Ba2NaH6PtRh in Pmna
functional: ML-r²SCAN
hole mass: 1.16 m_e

Mg₂Ga₂O₅ in Pmma, No. 51
functional: ML-r²SCAN
hole mass: 2.50 m_e

ordered Ba₂Hf₀.₅Zr₀.₅GeO₆ in P4/mmm, No. 123
functional: ML-r²SCAN
hole mass: 1.83 m_e

K2LaAcO4 in C2/m
functional: ML-r²SCAN
hole mass: 2.82 m_e

SrMnWO6 in P-1
functional: ML-r²SCAN+U
hole mass: 6.3 m_e

C2H4Cl2HgN4 in P21/c
functional: ML-r²SCAN+rVV10
hole mass: 3.8 m_e

LaSiBi₃S₈ in P-1, No. 2
functional: ML-r²SCAN+rVV10
hole mass: 1.52 m_e

ordered LaGa₀.₅Al₀.₅O₃ in C2/m, No. 12
functional: ML-r²SCAN
hole mass: 1.59 m_e

InAlSnO₅ in Pbam, No. 55
functional: ML-r²SCAN+rVV10
hole mass: 3.8 m_e

Pr₂Ti₃O₉ in C2, No. 5
functional: ML-r²SCAN
hole mass: 2.98 m_e

Fe₃MoW₂O₁₂ in R-3, No. 148
functional: ML-r²SCAN+U
hole mass: 8.4 m_e

C14H14CdN2O5S2 in C2/c
functional: ML-r²SCAN+rVV10
hole mass: 7.0 m_e

C20H22Bi2O10 in P-1
functional: ML-r²SCAN+rVV10
hole mass: 5.2 m_e

ZrF4 in C2/c
functional: ML-r²SCAN+rVV10
hole mass: 5.5 m_e

C9H12LiNO3 in P-1
functional: ML-r²SCAN+rVV10
hole mass: 10.7 m_e

Cs2PdBr2F2 in Pmm2
functional: ML-r²SCAN+rVV10
hole mass: 4.7 m_e

Cs₃Th(PO₄)(P₂O₇) in P-1, No. 2
functional: ML-r²SCAN
hole mass: 19.2 m_e

CaLaAgO3 in C2/m
functional: ML-r²SCAN
hole mass: 2.04 m_e

C6H12MnN8O2 in C2/c
functional: ML-r²SCAN+rVV10
hole mass: 14.0 m_e

Rb₂KCeCl₆ in P2₁/c, No. 14
functional: ML-r²SCAN+U+rVV10
hole mass: 48 m_e

Fe₈O₅(BO₄)(BO₃)₃ in C2/m, No. 12
functional: ML-r²SCAN
hole mass: 4.5 m_e

LaNd3Ag4Cl16 in P-4
functional: ML-r²SCAN+rVV10
hole mass: 4.7 m_e

InMo₄Se₈ in F-43m, No. 216
functional: ML-r²SCAN
hole mass: 5.9 m_e

K₂Na₂US₄ in C2/m, No. 12
functional: ML-r²SCAN
hole mass: 7.5 m_e

SrYAgSe3 in Cmcm
functional: ML-r²SCAN+rVV10
hole mass: 0.75 m_e

CuGaZrS₃ in Cmcm, No. 63
functional: ML-r²SCAN
hole mass: 0.62 m_e

La₂Sc₄WO₁₂ in R-3, No. 148
functional: ML-r²SCAN+rVV10
hole mass: 3.4 m_e

YMgGe₃F₁₃ in P2₁, No. 4
functional: ML-r²SCAN
hole mass: 5.8 m_e

LaY₃Hf₂Ti₂O₁₄ in P-1, No. 2
functional: ML-r²SCAN+U
hole mass: 3.6 m_e

Sr₇MgTa₃₂O₈₈ in P312, No. 149
functional: ML-r²SCAN, without spin-orbit coupling, averaged at 300 K, over all directions
mean hole mass: 8.0 mₑ

P8H12CdN6O4S2 in P21/c
functional: ML-r²SCAN+rVV10
hole mass: 4.7 m_e

ordered K₀.₅Li₀.₅ReO₄ in C2/m, No. 12
functional: ML-r²SCAN
hole mass: 6.2 m_e